Estimates from a network trained on simulations (not calculations)

Within ML-r²SCAN, Pd₁₂CrTi₆Mg₂Hf₃ (space group Cm) is found to have an unscreened plasma frequency of 2.66 eV.

Pd₂Os₂NdLaCa (space group R-3m) was studied in ML-r²SCAN, where its unscreened plasma frequency equals 3.00 eV.

Bi₄GaSc₂ (space group Fd-3m) was studied in ML-r²SCAN, where its unscreened plasma frequency equals 3.61 eV.

AlCuTi (space group Imma) was studied in ML-r²SCAN, where its unscreened plasma frequency equals 3.88 eV.

ZrTi4Pd5 (space group P4/mmm) was studied in ML-r²SCAN, where its unscreened plasma frequency equals 4.41 eV.

Mg5AgGa6 (space group Immm) was studied in ML-r²SCAN, where its unscreened plasma frequency equals 8.28 eV.

Bi₂Sn₅Sc₃ (space group Cmmm) was studied in ML-r2SCAN+rVV10, where its unscreened plasma frequency equals 4.29 eV.

Within ML-r²SCAN, CuAs4Pd4Se5 (space group Cmc21) is found to have an unscreened plasma frequency of 2.53 eV.